Properties predicted by machine learning for known or invented materials (not first-principles results)

We ran ML-r²SCAN+U on Y₂CoZrO₆ [P2₁/c] and found that its cv at 298 K is 0.47 J/g·K.
We ran ML-r2SCAN on Hf₅Te₄ [I4/m] and found that its F_vib(600 K) is -204 meV atom⁻¹.
We ran ML-r2SCAN on YIrInGa₄ [P4/mmm] and found that its largest intraband plasma frequency is 5.4 eV.
We ran ML-r2SCAN on Na₃NbO₃S [R3c] and found that its valence-band Fröhlich constant is 9.